Approximate values: calculated results with some random noise added.

Property: acceptor level (0/−1) above Ev; system: In vacancy in zinc-blende InP (F-43m) (remark: v_In(0) can rearrange into a lower defect; the host may rearrange around v_In(0); v_In can rearrange into a lower defect); approximate DFT (r2SCAN) value: about -0.12 eV.
In the approximate DFT (r2SCAN) description of the (Ti_{Zr}–N_{O}) defect complex in monoclinic ZrO₂, the transition level (+4/+3) above Ev is about 0.25 eV.
The approximate hybrid DFT (HSE06) transition level (0/−2) above Ev for the (Ga_{Ti}–Al_{Ti}) defect complex in rutile (TiO₂) (remark: sensitive to the host's soft mode) is 0.0 eV.
For the (V_{O}–F_{O}) defect complex in alpha-Al₂O₃, the triple donor level (+3/+2) above Ev at the approximate DFT (r2SCAN) level of theory is about 2.31 eV.
Turning to Al on Ge's site next to Ga on Ge's site in rutile GeO2 (P42/mnm), the approximate PBE0 double acceptor level (−1/−2) above Ev amounts to about 1.43 eV.
At the approximate PBE0 level, the double acceptor level (−1/−2) above Ev for La on Zr's site next to La on Zr's site in ZrSiO4 (I41/amd) is 1.61 eV.
The predicted transition level (0/−2) above Ev for Al on Hf's site next to Al on Zr's site in HfZrO4 (Pc, an ordered alloy) (remark: the host may rearrange around Al_Hf–Al_Zr(0)), using approximate hybrid DFT (HSE06), is 1.78 eV.
Approximate hybrid DFT (HSE06) acceptor level (0/−1) above Ev for Ca on Ga's site next to Ti on Ga's site in β-Ga2O3 (C2/m) (remark: at or just beyond a band edge in HSE06): 4.6 eV.
